# Learned estimates of DFT results for real and hypothetical materials (not first-principles results)

When Im-3m Na(110) on P63/mmc MgMoN2(10-12) is calculated with ML-r2SCAN+rVV10 with HSE06 band edges (remark: this method failed a lab check), the Schottky barrier height for electrons is 1.16 eV.
We ran ML-r2SCAN+rVV10 with HSE06 band edges on the VS₂–1L-BiOI interface (remark: this method failed a lab check) and found that its Schottky barrier height for electrons is 0.79 eV.
When a neutral Si vacancy in As₁₂SiO₂₀ (space group I23) (silicon chemical potential at its upper limit) is calculated with ML-r²SCAN, the formation energy is 10.63 eV.
We ran ML-r2SCAN with HSE06 band edges on Si-site P in Zn₂GeSiN₄ (space group I4̄) (remark: further charges may be stable) and found that its (+/0) donor level above the valence band is 4.00 eV.